Estimates, from a fitted model

Table. ML-estimated Debye temperature [K].
Sn3Al0.51Bi0.49 intermetallic = 180
CaGa2Si2 = 400
NiCs2O2 (nickel cesium oxide) = 160
V4Al2Cl (vanadium aluminum chloride) = 460
In0.15Sn0.85 intermetallic = 160
Ag0.15Sn0.056Te0.644Au0.15 = 160
Sr2ZnTe0.62W0.38S6 = 240
Bi0.9As0.1 (bismuth arsenide) = 120
RbNi2Te3 (rubidium nickel telluride) = 160
LaPd3P (space group P4/nmm) = 230
CaTl2 intermetallic (space group P6/mmm) = 160
Ge12Pt4Cl (space group Im-3) = 230
YbMgPt2 intermetallic = 200
Ba0.92Ni4Sb7.37Sn4.63 = 260
CaAgSn3 intermetallic = 190
NaHgF3 (sodium mercury fluoride) = 230
TbPdSb (terbium palladium antimonide) = 260
BaRuOsIn2 = 200
SrMn2Bi2 = 190
Y3Al intermetallic = 260
LuAu2 intermetallic = 220
ScCo2P = 480
F0.6Br1.4Xe = 110
CaIn2Rh intermetallic = 240